{"compound": "AgCd2InS4(0 0 1) surface", "space_group": "I-42m", "system": "from the bulk band edges", "method": "ML-r²SCAN", "ionization potential (IP) [eV]": 5.6}